ML estimates for materials that may not exist (not calculations)

ML-r²SCAN+rVV10 shifted to the HSE06 gap run on Tl2CaMgBr6 in R-3 finished: Abbe number V_d = 23.5